Calculated results with some random noise added

approximate hybrid DFT (HSE06) predicts that Ba at the Zr position in monoclinic ZrO2 (remark: the host may rearrange around Ba_Zr(+1); a lower state of Ba_Zr(+1) may be missing; the host may rearrange around Ba_Zr(0)) has a (0/+) charge transition level above the VBM of 0.63 eV.
approximate hybrid DFT (HSE06) gives the N–Ge complex (N_O–Ge_Ga) in β-Ga2O3 (space group C2/m) (remark: the host may rearrange around Ge_Ga–N_O(+3)) a (2+/3+) charge transition level above the VBM of 0.72 eV.
approximate hybrid DFT (HSE06) gives the Fe–Be complex (Fe_Ga–Be_Ga) in wurtzite GaN a (0/+) charge transition level above the VBM of 0.02 eV.
approximate hybrid DFT (HSE06) predicts that Ca on Al's site next to Zn on Al's site in wurtzite AlN (space group P63mc) has an acceptor ionization energy (-/0) of 0.63 eV.
approximate hybrid DFT (HSE06) predicts that In on Zn's site next to Sn on Zn's site in wurtzite ZnO (space group P63mc) has a (+/2+) charge transition level above the VBM of 1.85 eV.
approximate hybrid DFT (HSE06) predicts that the vacancy–F complex (Va_Be–F_O) in bromellite (BeO) has a (0/+) charge transition level above the VBM of 1.81 eV.
approximate hybrid DFT (HSE06) predicts that the Zn–O complex (Zn_Ga–O_As) in zincblende GaAs (remark: the host may rearrange around O_As–Zn_Ga(-2); at or just beyond a band edge in HSE06) has a (2-/0) charge transition level above the VBM of 1.76 eV.
approximate hybrid DFT (HSE06) gives the Zr–Al complex (Zr_Hf–Al_Hf) in ferroelectric orthorhombic HfO2 a (0/+) charge transition level above the VBM of 0.79 eV.
approximate hybrid DFT (HSE06) gives As on Si's site next to Ga on Si's site in alpha-quartz SiO2 (space group P3221) a (0/+) charge transition level above the VBM of 0.91 eV.
approximate hybrid DFT (HSE06) gives the Y–Ge complex (Y_Al–Ge_Al) in corundum (Al2O3) a (-/+) charge transition level above the VBM of 5.96 eV.
approximate hybrid DFT (HSE06) predicts that the La–La complex (La_Ca–La_Ca) in cubic CaF2 has a (0/+) charge transition level above the VBM of 8.17 eV.
approximate hybrid DFT (HSE06) gives a pair made of vanadium at the Si position and P at the Si position in 4H-SiC (space group P6_3mc) a (+/2+) charge transition level above the VBM of 0.04 eV.
approximate hybrid DFT (HSE06) gives the C–Sb complex (C_i–Sb_Si) in Si-I a (0/+) charge transition level above the VBM of 0.29 eV.
approximate hybrid DFT (HSE06) predicts that the vacancy–N complex (Va_In–N_O) in ZnGaInO4 (space group P2/m) (an ordered alloy) has a (3-/0) charge transition level above the VBM of 2.71 eV.
approximate hybrid DFT (HSE06) predicts that the Si–N complex (Si_Hf–N_O) in HfSiO4 (space group I4_1/amd) (remark: N_O–Si_Hf(+5) may not be converged; N_O–Si_Hf(+4) may not be converged) has a (4+/5+) charge transition level above the VBM of 0.2 eV.
approximate hybrid DFT (HSE06) predicts that the Mg–Mg complex (Mg_Al–Mg_Al) in rhombohedral perovskite AlLaO3 (remark: the host may rearrange around Mg_Al–Mg_Al(+1); the host may rearrange around Mg_Al–Mg_Al(0)) has a (0/+) charge transition level above the VBM of 0.26 eV.
approximate hybrid DFT (HSE06) gives the H–vacancy complex (H_i–Va_N) in h-BN an acceptor ionization energy (-/0) of 5.09 eV.
approximate hybrid DFT (HSE06) predicts that the O–W complex (O_i–W_Hf) in ordered Hf0.5Zr0.5O2 (space group Pc) (an ordered alloy) (remark: W_Hf–O_i(-5) may not be converged; some electrons of W_Hf–O_i(-5) may be the host's own; W_Hf–O_i(-6) may not be converged; some electrons of W_Hf–O_i(-6) may be the host's own) has a (6-/5-) charge transition level above the VBM of 5.47 eV.